* (1 1 -1) Bi3 Te6 Y1 surface (space group P21/m): ML-r2SCAN+rVV10 ionization potential 4.98 eV
* (0 0 1) Ba1 Gd2 S4 surface (space group P-4m2): ML-r2SCAN+rVV10 ionization potential 5.99 eV
* SrCa2Mg3Te6 (space group P-3m1), (01-14) surface: ML-r2SCAN+rVV10 ionization potential 4.84 eV
* (1 0 1) C2 Pb1 Si1 surface (space group I-42d): ML-r2SCAN+rVV10 ionization potential 4.54 eV
* (1 0 0) CdNi4HO4Cl3·2H2O surface (space group P21/c): ML-r2SCAN+rVV10 ionization potential 6.19 eV
* (1 0 2) As1 F1 Mg1 Sr1 surface (space group P4/nmm): ML-r2SCAN meta-GGA ionization potential 3.79 eV
* (0 1 0) Ga1 Lu3 O6 surface (space group Cmc21): ML-r2SCAN meta-GGA ionization potential 6.45 eV
* (0 1 0) Cl3 Cs2 Li1 surface (space group Cmcm): ML-r2SCAN meta-GGA ionization potential 5.93 eV
* (0 1 0) B4 Mo3 O12 Sr1 surface (space group P1): ML-r2SCAN+U+rVV10 ionization potential 4.88 eV
* (0001) Cs1 N3 Zr2 surface (space group P-3m1): ML-r2SCAN meta-GGA ionization potential 1.21 eV
* (10-11) Gd3 O12 Tl5 surface (space group R-3): ML-r2SCAN+D4 ionization potential 5.82 eV
* Pb4GeTe5 (space group R-3m), (01-12) surface: ML-r2SCAN meta-GGA ionization potential 4.75 eV
* (4-3-11) Ag1 Cu2 P1 Se4 surface (space group R-3): ML-r2SCAN meta-GGA ionization potential 5.20 eV
* (11-20) As4 Mg6 O17 Ra1 surface (space group R-3m): ML-r2SCAN meta-GGA ionization potential 6.11 eV
* Rb2Sr2TiP2O10 (space group C2/c), (10-1) surface: ML-r2SCAN meta-GGA ionization potential 4.81 eV
* (1 0 -1) Ca1 Hg1 O2 surface (space group C2/m): ML-r2SCAN+rVV10 ionization potential 5.49 eV
* (2 1 1) ordered Na2Zn1.5Hg1.5Te4 surface (space group I-42m): ML-r2SCAN+rVV10 ionization potential 4.94 eV
* (2 0 1) Ce1 Li2 Rb2 Se4 surface (space group C2/m): ML-r2SCAN+rVV10 ionization potential 4.27 eV
* Ca3O4 (space group C2/m), (001) surface: ML-r2SCAN meta-GGA ionization potential 4.78 eV
* (1 1 0) ordered SrI1.5Cl0.5 surface (space group C2/m): ML-r2SCAN+rVV10 ionization potential 6.70 eV
* Fe2W3O12 (space group P-1), (212) surface: ML-r2SCAN+U ionization potential 8.03 eV
* (3-2-12) Ge1 Mg3 N3 surface (space group R-3): ML-r2SCAN meta-GGA ionization potential 3.84 eV
* (0 0 1) Br1 F1 Sn1 surface (space group Pnma): ML-r2SCAN+rVV10 ionization potential 6.55 eV
* (11-20) K1 Nb1 Po2 surface (space group P-6m2): ML-r2SCAN+rVV10 ionization potential 3.57 eV